Approximate values from a learned model for materials that may not exist

At the ML-DFT (r2SCAN) level, Sn2Ag3In4Al (P63/mmc) shows a predicted VBM–CBM gap of 0.0 eV.
According to ML-DFT (r2SCAN), the (11-20) surface of Ag4Pm2InAl (R-3m) has a surface energy γ of 1.1 J/m2.